# ML estimates for possibly hypothetical materials (not simulated directly)

PbTi₉O₂₀ (space group No. 12), interstitial Pb (Pbᵢ) | ML-DFT-HSE06 (remark: further charges may be stable) | (1+/0) charge transition level above the VBM 2.95 eV
Ga4Sb3As (space group P-43m), O on As's site | ML-r2SCAN+rVV10 with HSE06 band edges (remark: further charges may be stable) | (1+/0) charge transition level above the VBM 0.29 eV
CuZn₂AlSe₄ (space group No. 121), Mg dopant on a Cu site (Mg(Cu)) | ML-DFT-HSE06 (remark: further charges may be stable) | (1+/0) charge transition level above the VBM 2.25 eV
ordered ZnSiSb₀.₅As₁.₅ (space group No. 5), Fe dopant on a Zn site (Fe(Zn)) | ML-r2SCAN with HSE06 band edges (remark: further charges may be stable) | (1+/0) charge transition level above the VBM 0.06 eV
lithium zinc phosphate (LiZnPO₄) (space group No. 14), interstitial Zn (Znᵢ) | ML-DFT-HSE06 (remark: further charges may be stable) | (1+/0) charge transition level above the VBM 3.57 eV
Y₂OS₂ (space group No. 14), Mg dopant on an Y site (Mg(Y)) | ML-r2SCAN with HSE06 band edges (remark: further charges may be stable) | (1+/0) charge transition level above the VBM 0.45 eV
aluminium titanate (Al₂TiO₅) (space group No. 63), Cl dopant on an O site (Cl(O)) | ML-r2SCAN with HSE06 band edges (remark: further charges may be stable) | (1+/0) charge transition level above the VBM 3.87 eV
K₃ScGe₂O₇ (space group No. 194), Cl dopant on an O site (Cl(O)) | ML-DD-RSH-CAM (remark: further charges may be stable) | (1+/0) charge transition level above the VBM 5.44 eV